ML estimates for possibly hypothetical materials.

Task: estimate the ML-r²SCAN+U result for a (130)-oriented W3AlTiO10 surface (Cmmm) (from the bulk band edges).
Answer: E_vac − E_VBM 5.42 eV

Q: What does ML-r²SCAN+rVV10 give for a (121)-oriented Ga7AlB4Te12As4 surface (Pnma) (from the bulk band edges)?
A: The E_vac − E_VBM is 5.21 eV.

Q: What does ML-HSE06 hybrid DFT give for a (11-26)-oriented GdNaO2 surface (R-3m) (from the bulk band edges)?
A: The E_vac − E_VBM is 5.36 eV.

Q: What does ML-r²SCAN+rVV10 give for a (0001)-oriented SnGeTe2 surface (R-3m) (from the bulk band edges)?
A: The E_vac − E_VBM is 3.95 eV.

Q: What does ML-r2SCAN meta-GGA give for a (01-1)-oriented WNbNaO6 surface (P-1) (from the bulk band edges)?
A: The E_vac − E_VBM is 8.13 eV.

Task: estimate the ML-r2SCAN meta-GGA result for a (100)-oriented MoIn3V3O15 surface (P-1) (from the bulk band edges).
Answer: E_vac − E_VBM 7.98 eV

Task: estimate the ML-HSE06 hybrid DFT result for the (001) surface of Ta2O5 (C2) (from the bulk band edges).
Answer: E_vac − E_VBM 9.75 eV

Task: estimate the ML-HSE06 hybrid DFT result for a (010)-oriented Cu2LiF5 surface (Cmcm) (from the bulk band edges).
Answer: E_vac − E_VBM 9.09 eV

Task: estimate the ML-HSE06 hybrid DFT result for a (191)-oriented Ti2ScBiBa2O9 surface (Cmmm) (from the bulk band edges).
Answer: E_vac − E_VBM 6.32 eV

Task: estimate the ML-r2SCAN meta-GGA result for the (20-1) surface of Ba2Cd(ScO3)2 (C2/m) (from the bulk band edges).
Answer: E_vac − E_VBM 4.82 eV

Q: What does ML-HSE06 hybrid DFT give for a (001)-oriented TiCaS3 surface (Pnma) (from the bulk band edges)?
A: The E_vac − E_VBM is 6.18 eV.

Q: What does ML-HSE06 hybrid DFT give for the (0001) surface of Ba2SnWO6 (R3) (from the bulk band edges)?
A: The E_vac − E_VBM is 4.02 eV.

Q: What does ML-r2SCAN meta-GGA give for a (101)-oriented Bi3Mg4Rb surface (P4/mmm) (from the bulk band edges)?
A: The E_vac − E_VBM is 3.33 eV.

Q: What does ML-HSE06 hybrid DFT give for a (110)-oriented In2Te2S surface (Imm2) (from the bulk band edges)?
A: The E_vac − E_VBM is 6.20 eV.

Q: What does ML-HSE06 hybrid DFT give for a (110)-oriented PdS2O5 surface (C2/c) (from the bulk band edges)?
A: The E_vac − E_VBM is 6.87 eV.

Task: estimate the ML-r2SCAN meta-GGA result for a (0001)-oriented BaGeTeO6 surface (P312) (from the bulk band edges).
Answer: E_vac − E_VBM 4.39 eV